Machine-learning estimates for known or invented materials

## KTa₀.₅Nb₀.₅O₃/Sr₀.₅Ca₀.₅Zr₀.₂₅Sn₀.₇₅O₃ interface, (001) orientation, at the in-plane lattice constant of KTaO₃
an ML model of a dielectric-dependent hybrid+SOC results
remark: this method failed a lab check
electron barrier from KTa₀.₅Nb₀.₅O₃ into Sr₀.₅Ca₀.₅Zr₀.₂₅Sn₀.₇₅O₃: 1.74 eV

## BaZr0.25Ge0.75O3/BiScO3 on K0.5Ag0.5TaO3(001)
an ML model of a dielectric-dependent hybrid+SOC results
remark: this method failed a lab check
electron barrier from BaZr₀.₂₅Ge₀.₇₅O₃ into BiScO₃: 0.81 eV

## β-AlGaO3/β-AlIn0.25Ga0.75O3 on β-Al0.75Ga1.25O3(−201)
an ML model of a dielectric-dependent hybrid+SOC results
remark: this method failed a lab check
electron barrier from β-AlGaO₃ into β-AlIn₀.₂₅Ga₀.₇₅O₃: -0.25 eV

## BiYO3/KTaO3 on La0.5Y0.5Ga0.5Sc0.5O3(001)
an ML model of a dielectric-dependent hybrid+SOC results
remark: this method failed a lab check
electron barrier from BiYO₃ into KTaO₃: -0.98 eV

## β-Al₀.₂₅In₀.₅Ga₁.₂₅O₃/β-Ga₂O₃ interface, (2̄01) orientation, at the in-plane lattice constant of β-Ga₂O₃
an ML model of a dielectric-dependent hybrid+SOC results
remark: this method failed a lab check
electron barrier from β-Al₀.₂₅In₀.₅Ga₁.₂₅O₃ into β-Ga₂O₃: 0.04 eV

## KNbO₃/NaTaO₃ interface, (001) orientation, at the in-plane lattice constant of SrHf₀.₇₅Ti₀.₂₅O₃
an ML model of a dielectric-dependent hybrid+SOC results
remark: this method failed a lab check
electron barrier from KNbO₃ into NaTaO₃: 0.94 eV

## β-Al₀.₇₅In₀.₂₅GaO₃/β-(Al₀.₇₅Ga₀.₂₅)₂O₃ interface, (001) orientation, at the in-plane lattice constant of β-Lu₂O₃
an ML model of a dielectric-dependent hybrid+SOC results
remark: this method failed a lab check
electron barrier from β-Al₀.₇₅In₀.₂₅GaO₃ into β-Al₁.₅Ga₀.₅O₃: 0.80 eV

## KTaO3/AgNbO3 on Ba0.5Pb0.5Hf0.75Ti0.25O3(001)
an ML model of a dielectric-dependent hybrid+SOC results
remark: this method failed a lab check
electron barrier from KTaO₃ into AgNbO₃: -0.66 eV

## SrZr₀.₂₅Hf₀.₇₅O₃/Ba₀.₅Sr₀.₅TiO₃ interface, (001) orientation, at the in-plane lattice constant of BaTiO₃
an ML model of a dielectric-dependent hybrid+SOC results
remark: this method failed a lab check
electron barrier from SrZr₀.₂₅Hf₀.₇₅O₃ into Ba₀.₅Sr₀.₅TiO₃: -2.15 eV

## SrZr0.5Sn0.5O3/KTaO3 on KNbO3(001)
an ML model of a dielectric-dependent hybrid+SOC results
remark: this method failed a lab check
electron barrier from SrZr₀.₅Sn₀.₅O₃ into KTaO₃: -2.65 eV

## β-Al1.5In0.25Ga0.25O3/β-AlIn0.25Ga0.75O3 on β-Al0.25Ga1.75O3(−201)
an ML model of a dielectric-dependent hybrid+SOC results
remark: this method failed a lab check
electron barrier from β-Al₁.₅In₀.₂₅Ga₀.₂₅O₃ into β-AlIn₀.₂₅Ga₀.₇₅O₃: -0.38 eV

## La₀.₅Y₀.₅Al₀.₅Sc₀.₅O₃/PbTiO₃ interface, (001) orientation, at the in-plane lattice constant of CaZr₀.₅Ge₀.₅O₃
an ML model of a dielectric-dependent hybrid+SOC results
remark: this method failed a lab check
electron barrier from La₀.₅Y₀.₅Al₀.₅Sc₀.₅O₃ into PbTiO₃: -3.00 eV